Machine-learning estimates, not calculations

With estimated HSE06, we obtain for Ca at the Zr position next to Al at the Zr position in ZrHfO4 (space group Pc) (ordered mixed crystal) (remark: shallow levels aren't counted) a transition level below conduction band (-1/-3) of 3.83 eV.

With surrogate HSE06, we obtain for interstitial Ga next to interstitial K in wurtzite GaN (space group P63mc) (remark: shallow levels aren't counted) a transition level below conduction band (+2/0) of 0.22 eV.

Calculations on Mg at the Sn position next to Al at the Sn position in tetragonal rutile SnO2 with ML-predicted HSE06 (remark: shallow levels aren't counted) yield a transition level below conduction band (0/-1) of 1.8 eV.

Calculations on a H interstitial defect next to Ag at the Si position in zinc blende SiGe (ordered mixed crystal) with estimated HSE06 (remark: shallow levels aren't counted) yield a transition level below conduction band (0/-1) of 0.55 eV.

Calculations on interstitial Zn next to W at the Zn position in ZnSe with ML-predicted HSE06 (remark: shallow levels aren't counted) yield a transition level below conduction band (+3/+2) of 1.88 eV.

With ML-predicted HSE06, we obtain for P on In's site next to interstitial Cr in CuAu-I ordered InGaAs2 (space group P-4m2) (an ordered alloy) (remark: shallow levels aren't counted) a transition level below conduction band (+1/0) of 0.02 eV.

Calculations on S on O's site next to Zr on Al's site in α-Al2O3 (space group R-3c) with estimated HSE06 (remark: shallow levels aren't counted) yield a transition level below conduction band (+5/+3) of 7.91 eV.

Calculations on a Li interstitial defect next to a H interstitial defect in ZnO with ML-estimated HSE06 (remark: shallow levels aren't counted) yield a transition level below conduction band (+2/0) of 0.01 eV.

Calculations on a Li interstitial defect next to an O monovacancy in bixbyite Y2O3 with estimated HSE06 (remark: shallow levels aren't counted) yield a transition level below conduction band (0/-1) of 0.35 eV.

Calculations on Re at the Hf position next to Mg at the Hf position in HfO2 (space group Pca21) with ML-HSE06 (remark: shallow levels aren't counted) yield a transition level below conduction band (-5/-6) of 0.26 eV.

Calculations on Mo at the Si position next to Fe at the Si position in Si2N2O (space group Cmc21) with ML-HSE06 (remark: shallow levels aren't counted) yield a transition level below conduction band (+1/0) of 4.62 eV.

With ML-estimated HSE06, we obtain for a Si monovacancy next to Na at the Si position in beta-Si3N4 (remark: shallow levels aren't counted) a transition level below conduction band (0/-1) of 4.53 eV.

Calculations on interstitial H next to interstitial Mn in 2H-WSe2 (space group P63/mmc) with ML-estimated HSE06 (remark: shallow levels aren't counted) yield a transition level below conduction band (+3/+2) of 1.35 eV.

With ML-predicted HSE06, we obtain for Sr at the In position next to Nb at the In position in bixbyite In2O3 (remark: shallow levels aren't counted) a transition level below conduction band (+2/+1) of 2.54 eV.

Calculations on Se at the C position next to Sc at the Si position in 4H-SiC with ML-predicted HSE06 (remark: shallow levels aren't counted) yield a transition level below conduction band (+1/0) of 0.18 eV.

Calculations on a Na interstitial defect next to a C interstitial defect in Ge with ML-estimated HSE06 (remark: shallow levels aren't counted) yield a transition level below conduction band (+1/0) of 0.34 eV.

With ML-estimated HSE06, we obtain for Sn at the Al position next to As at the N position in AlN (remark: shallow levels aren't counted) a transition level below conduction band (+2/+1) of 5.01 eV.

Calculations on Ge on Al's site next to interstitial Cu in rhombohedral LaAlO3 (space group R-3c) with ML-HSE06 (remark: shallow levels aren't counted) yield a transition level below conduction band (+2/0) of 0.64 eV.

Calculations on B on C's site next to Na on C's site in C (space group Fd-3m) with estimated HSE06 (remark: shallow levels aren't counted) yield a transition level below conduction band (-1/-2) of 2.16 eV.

Calculations on P on Al's site next to Se on As's site in zinc-blende AlAs (space group F-43m) with estimated HSE06 (remark: shallow levels aren't counted) yield a transition level below conduction band (+3/+2) of 1.94 eV.

With ML-HSE06, we obtain for a C interstitial defect next to Mg at the Zr position in monoclinic ZrO2 (remark: shallow levels aren't counted) a transition level below conduction band (-1/-2) of 1.51 eV.

With surrogate HSE06, we obtain for C on Ga's site next to Si on Ga's site in β-Ga2O3 (space group C2/m) (remark: shallow levels aren't counted) a transition level below conduction band (+3/+2) of 4.01 eV.

Calculations on N on P's site next to interstitial F in zinc-blende InP (space group F-43m) with ML-estimated HSE06 (remark: shallow levels aren't counted) yield a transition level below conduction band (+1/-1) of 0.89 eV.

With ML-HSE06, we obtain for a Cl interstitial defect next to As at the O position in wurtzite BeO (remark: shallow levels aren't counted) a transition level below conduction band (0/-1) of 3.15 eV.